hexagonal AsC2SiV4 [P-6m2] was studied in ML-r²SCAN, where its DOS at EF equals 0.55 per eV per atom.
Within ML-r²SCAN, a neutral O vacancy in Al6WO12 [R-3] (O-rich) is found to have a Δμ_tot of 0.4 Bohr magnetons.
trigonal BiKLi2Sb2 [P-3m1] was studied in ML-r2SCAN+rVV10 shifted to the HSE06 gap, where its refractive index for 589 nm light polarised parallel to the c-axis equals 4.0.
hexagonal BaNi2Zn9 [P6/mmm] was studied in ML-r²SCAN, where its absorptance averaged over the solar spectrum in the opaque limit equals 33 %.